melt-quenched amorphous Ge₃₉Se₂₈Sb₂₄Te₉ by ML-r2SCAN with HSE06's shift (remark: a learned potential made the glass; this method failed a lab check) -> predicted E_Tauc 0.4 eV
melt-quenched amorphous Si₀.₈₃Zr₀.₁₇O₀.₉₆N₀.₆₉ by ML-r2SCAN with HSE06's shift (remark: a learned potential made the glass; this method failed a lab check) -> predicted E_Tauc 3.9 eV
melt-quenched amorphous Al₂O₃–TiO₂–SiO₂ (52.7 mol% Al₂O₃, 35.1 mol% TiO₂, 12.2 mol% SiO₂) by ML-r2SCAN with HSE06's shift (remark: a learned potential made the glass; this method failed a lab check) -> predicted E_Tauc 4.4 eV
amorphous Ge46As8Sb6Te40 by ML-r2SCAN with HSE06's shift (remark: a learned potential made the glass; this method failed a lab check) -> predicted E_Tauc 0.3 eV